Surrogate-model predictions

Q: What does surrogate HSE06 give for W at a site normally held by Al next to a vacancy left by a missing O atom in α-Al2O3 (remark: shallow levels aren't counted)?
A: The +2/+1 level below the conduction band minimum is 4.6 eV.

Q: What does ML-HSE06 give for a nearest-neighbor pair of an extra, interstitial Ni atom and S in place of one N atom in wurtzite GaN in P63mc (remark: shallow levels aren't counted)?
A: The +2/+1 level below the conduction band minimum is 1.99 eV.

Q: What does ML-predicted HSE06 give for the Pd-on-Si substitution and the Au-on-Si substitution on neighbouring sites in Si-I (remark: shallow levels aren't counted)?
A: The +1/0 thermodynamic level below the CBM is 0.81 eV.